Estimates, from a fitted model

compound | ML-estimated band gap [eV]
Pd0.03Co0.97Br2, 3.52
I0.2Cl1.8O7, 4.96
Ba2SiS2Se2, 3.38
CsGdCdS3, 3.51
RbSbWO6, 3.33
Zn0.14Hg0.86Te, 0.14
LaSeO, 1.74
RbFe7Se11, 0.60